Within ML-r²SCAN with HSE06 band edges, the 6H-SiC (0001)/PtSb interface (remark: this method failed a lab check) is found to have a Schottky barrier Φ_p of 1.60 eV. the O-terminated diamond (110)/Gd3Si5 interface was studied in ML-r²SCAN with HSE06 band edges (remark: this method failed a lab check; 4f levels left out), where its Schottky barrier Φ_p equals 1.95 eV. Within ML-r²SCAN with HSE06 band edges, the In2AsP (001)/ScPd interface (remark: this method failed a lab check) is found to have a Schottky barrier Φ_p of 1.01 eV. Within ML-r²SCAN with HSE06 band edges, the 4H-SiC (000-1)/HfRh3 interface (remark: this method failed a lab check) is found to have a Schottky barrier Φ_p of 1.93 eV. the diamond (100)/Ti2AlN interface was studied in ML-r²SCAN with HSE06 band edges (remark: this method failed a lab check), where its Schottky barrier Φ_p equals 1.34 eV. the H-terminated diamond (100)/VPt3 interface was studied in ML-r²SCAN with HSE06 band edges (remark: this method failed a lab check), where its Schottky barrier Φ_p equals 0.43 eV. Within ML-r²SCAN with HSE06 band edges, the O-terminated diamond (100)/Pd3Pb interface (remark: this method failed a lab check) is found to have a Schottky barrier Φ_p of 2.20 eV. the SiGe (110)/NbAu2 interface was studied in ML-r²SCAN with HSE06 band edges (remark: this method failed a lab check), where its Schottky barrier Φ_p equals 0.32 eV. Within ML-r²SCAN with HSE06 band edges, the β-Ga2O3 (100)/ScRh interface (remark: this method failed a lab check) is found to have a Schottky barrier Φ_p of 4.15 eV. Within ML-r²SCAN with HSE06 band edges, the Ge (100)/Co3B interface (remark: this method failed a lab check) is found to have a Schottky barrier Φ_p of 0.10 eV. Within ML-r²SCAN with HSE06 band edges, the O-terminated diamond (100)/YH2 interface (remark: this method failed a lab check) is found to have a Schottky barrier Φ_p of 1.75 eV. Within ML-r²SCAN with HSE06 band edges, Tb on GaN(0001) (remark: this method failed a lab check; 4f levels left out) is found to have a Schottky barrier Φ_p of 2.29 eV. Within ML-r²SCAN with HSE06 band edges, the GaN (0001)/HfGe interface (remark: this method failed a lab check) is found to have a Schottky barrier Φ_p of 2.57 eV. the H-terminated diamond (111)/Zr3In interface was studied in ML-r²SCAN with HSE06 band edges (remark: this method failed a lab check), where its Schottky barrier Φ_p equals 0.81 eV. the SiGe (110)/AuPb2 interface was studied in ML-r²SCAN with HSE06 band edges (remark: this method failed a lab check), where its Schottky barrier Φ_p equals 0.18 eV. the GaN (000-1)/PtGe interface was studied in ML-r²SCAN with HSE06 band edges (remark: this method failed a lab check), where its Schottky barrier Φ_p equals 2.06 eV. Within ML-r²SCAN with HSE06 band edges, the InGaP2 (001)/LaSe interface (remark: this method failed a lab check) is found to have a Schottky barrier Φ_p of 0.89 eV. Within ML-r²SCAN with HSE06 band edges, Ti5Ge3 on AlP(001) (remark: this method failed a lab check) is found to have a Schottky barrier Φ_p of 1.72 eV. Within ML-r²SCAN with HSE06 band edges, the O-terminated diamond (110)/ZrGe interface (remark: this method failed a lab check) is found to have a Schottky barrier Φ_p of 2.05 eV. the Ge (100)/Sc3RuC4 interface was studied in ML-r²SCAN with HSE06 band edges (remark: this method failed a lab check), where its Schottky barrier Φ_p equals 0.28 eV. the F-terminated diamond (110)/RhIn interface was studied in ML-r²SCAN with HSE06 band edges (remark: this method failed a lab check), where its Schottky barrier Φ_p equals 4.49 eV. Cr3Ge on N-terminated diamond(001) was studied in ML-r²SCAN with HSE06 band edges (remark: this method failed a lab check), where its Schottky barrier Φ_p equals 2.11 eV. Within ML-r²SCAN with HSE06 band edges, the β-Ga2O3 (-201)/CoSn2 interface (remark: this method failed a lab check) is found to have a Schottky barrier Φ_p of 3.67 eV. Within ML-r²SCAN with HSE06 band edges, the AlGaN2 (000-1)/ZrAg interface (remark: this method failed a lab check) is found to have a Schottky barrier Φ_p of 2.59 eV.